Estimates, from a fitted model

Does anyone have the ML-estimated Debye temperature of BHfRh handy?
It's 423 K.